ML estimates for real and hypothetical materials (not calculations)

Crystal & Space group & System & Theory & Remark & Result \\
\hline
TlInPo₂I₂ & Pmmn & - & ML-r2SCAN+rVV10 & - & effective hole mass 0.42 m0 \\
Sr₂Ge₅N₈ & Pmn2₁ & Os incorporated on the Sr sublattice, growth conditions giving the lowest defect formation energy & ML-r2SCAN with HSE06 band edges & further charges may be stable & defect formation enthalpy with the Fermi energy at midgap 3.72 eV \\
β-Al₀.₇₅In₀.₅Ga₀.₇₅O₃/β-Al₀.₂₅Ga₁.₇₅O₃ (substrate: β-Al₀.₂₅In₀.₂₅Ga₁.₅O₃(−201)) & - & - & an ML model of a dielectric-dependent hybrid + spin-orbit coupling & this method failed a lab check & conduction-band edge of the second layer above that of the first layer -0.12 eV \\
NiB/AlGaN₂(000-1) Schottky junction & - & - & ML-r²SCAN & - & interface energy 1.54 J m-2 \\
AlAs0.625Sb0.375/In0.3125Al0.6875As0.75Sb0.25 on InP(001) & - & - & ML-HSE06 + spin-orbit coupling & this method failed a lab check & valence-band edge of the first layer above that of the second layer -0.06 eV \\
(112) CePtZn₂ surface & Cmcm & - & ML-r²SCAN & - & vacuum work function 3.53 eV \\
aluminium phosphide & F-43m & Mg incorporated on the Al sublattice & ML-DD-RSH-CAM & further charges may be stable & trap level Et − Ev (0/1+) 0.09 eV \\
FrNb(PO₄)₂ & C2/m & - & ML-r²SCAN & - & effective hole mass 5.1 m0 \\
LiSrYS₃ & C2/m & - & ML-r²SCAN & - & conduction-band effective mass 0.45 m0 \\
Na₂Mg₆Nb₂O₉(TaO₄)₂ & P-3m1 & - & ML-r²SCAN & - & K0 106 GPa \\
InP(100) [F-43m]/GaAsO₄(01-12) [P3₁21] junction & - & - & ML-r2SCAN+rVV10 & this method failed a lab check & separation work 1.30 J m-2 \\
NaSiTeO₅ & Pm & - & ML-HSE06 & - & estimated energy gap 2.43 eV \\
GaTiAsO₆ & Pc & - & ML-HSE06 & - & electronic dielectric constant 4.66 \\
ScCu on InAlAs2(001) & - & - & ML-r²SCAN & - & interface energy -0.79 J m-2 \\
NiTe₂/ML BiOBr junction & - & - & ML-r2SCAN+rVV10 & - & unrelaxed work of adhesion 0.24 J m-2 \\
MgTe & P63mc & (10-10) surface, from the bulk band edges & ML-HSE06 & - & ionization energy 6.49 eV \\
Na₂HfS₃ & C2/m & - & ML-r2SCAN+rVV10 & - & effective hole mass 1.07 m0 \\
C₁₆H₁₄ & P2₁ & - & ML-r2SCAN+rVV10 & - & estimated energy gap 3.13 eV \\
Mn₄Ga₁₁ & P-1 & Ga vacancy hopping, path: the easiest & ML-r2SCAN on a learned potential's paths & - & activation barrier for hopping 0.46 eV \\
Fdd2 Sr3P4(110) on I41/amd TiO2(112) & - & - & ML-r2SCAN+rVV10 with HSE06 band edges & - & valence-band edge of the film above that of the substrate 3.09 eV \\
ScThC & R3m & - & ML-r2SCAN+D4 & - & shear modulus of elasticity 36.1 GPa \\
magnesium silicon arsenide & I-42d & interstitial As & ML-r2SCAN with HSE06 band edges & further charges may be stable & trap level Et − Ev (0/1+) 0.77 eV \\
In₂GaSn & P4/mmm & - & ML-r²SCAN & - & shear modulus of elasticity 6.0 GPa \\
amorphous SnO₂–Ga₂O₃–Al₂O₃ (70.1 mol% SnO₂, 16.2 mol% Ga₂O₃, 13.6 mol% Al₂O₃) & - & - & ML-r2SCAN+rVV10 & a learned potential made the glass & mass per unit volume 5.78 g/cm^3 \\